Neural-network predictions for real and hypothetical materials (not calculations)

With ML-r²SCAN+rVV10 with HSE06 band edges, we obtain for Au(111) deposited on Mg-ended cubic perovskite-structured KMgF₃(001) an electron Schottky barrier of 5.5 eV.
With ML-r²SCAN+rVV10 with HSE06 band edges, we obtain for a cubic Si(111)/cubic CdTe(110) heterostructure a barrier height for holes going from Si to CdTe of 0.7 eV.